A fitted model's guesses (not calculations)

Formula	Method	Remark	Result
TaSb$_{2}$(001)/ZrS$_{3}$(001) stack	ML-r²SCAN+rVV10	this method failed a lab check	work of separation 1.83 J/m²
hexagonal MoS$_{2}$(0001)/Na$_{2}$HgO$_{2}$(001) heterointerface, lattice match 3	ML-r²SCAN+rVV10 with HSE06 band edges	-	valence offset (film less substrate) -0.39 eV